{"formula": "71.1HfO2–11.1Ta2O5–17.8SiO2 glass (mol%)", "xc": "ML-r²SCAN+rVV10", "remark": "a learned potential made the glass", "tensile modulus [GPa]": 120}
{"formula": "La(001)/Sc2Si2O7(110) (thortveitite type)", "xc": "ML-r²SCAN+rVV10", "remark": "this method failed a lab check", "ideal work of separation (W_sep) [J m-2]": 1.28}
{"formula": "Li3Sb", "sg": "Fm-3m", "xc": "ML-r²SCANh", "remark": "without LO-TO splitting", "top zone-centre optical mode [cm^-1]": 334}
{"formula": "54.4BaO–43.1HfO2–2.6Ta2O5 glass (mol%)", "xc": "ML-r2SCAN", "remark": "a learned potential made the glass", "DC dielectric constant": 15.2}